Estimated by a model fitted to DFT

According to surrogate r²SCAN+rVV10, indium tantalate (110) covered by gadolinium aluminate (100) has a work of separation of 2.06 J/m². At the surrogate r²SCAN+rVV10 level, P6422 TaSi2(10-10) on P63/mmc Hf(0001) shows a work of separation of 4.22 J/m². According to surrogate r²SCAN+rVV10, C-type praseodymium(III) oxide (110) covered by CoPt (001) (remark: this method failed a lab check: work of separation) has a work of separation of 2.02 J/m². According to surrogate r²SCAN+rVV10, ruthenium (0001) covered by Nb$_{3}$Al$_{2}$C (100) has a work of separation of 4.64 J/m². At the surrogate r²SCAN+rVV10 level, Pm-3m LaSn3(110) on P63/mmc Ru(10-11) shows a work of separation of 3.32 J/m². At the surrogate r²SCAN+rVV10 level, potassium magnesium fluoride (110) covered by Pt$_{3}$Ge (112) (remark: this method failed a lab check: work of separation) shows a work of separation of 0.54 J/m². According to surrogate r²SCAN+rVV10, tantalum disulfide (0001) covered by Nb$_{5}$Te$_{4}$ (100) has a work of separation of 0.27 J/m². At the surrogate r²SCAN+rVV10 level, Fm-3m ScSe(100) on Pnnm PtGe2(110) shows a work of separation of 1.42 J/m². At the surrogate r²SCAN+rVV10 level, I-42d MgSiAs2(001) on I41/a BaWO4(001) shows a work of separation of 0.85 J/m². According to surrogate r²SCAN+rVV10, I4/mcm Cr5B3(112) on P63/mmc C(0001) has a work of separation of 1.53 J/m². According to surrogate r²SCAN+rVV10, yttrium monosilicide (010) covered by titanium disilicide (111) (Fddd) has a work of separation of 2.16 J/m². At the surrogate r²SCAN+rVV10 level, calcium magnesium nitride (0001) covered by ThGe (100) (remark: this method failed a lab check: work of separation) shows a work of separation of 1.29 J/m². According to surrogate r²SCAN+rVV10, silver (100) covered by TbMg (110) has a work of separation of 2.23 J/m². According to surrogate r²SCAN+rVV10, CaZnF$_{4}$ (001) covered by dinickel silicide (001) (remark: this method failed a lab check: work of separation) has a work of separation of 0.64 J/m². According to surrogate r²SCAN+rVV10, BiAlO$_{3}$ (11$\bar{2}$0) covered by tin selenide (100) (Pnma) has a work of separation of 0.66 J/m². At the surrogate r²SCAN+rVV10 level, Fd-3m LaRu2(100) on Pm-3m Ti3InN(100) shows a work of separation of 3.84 J/m².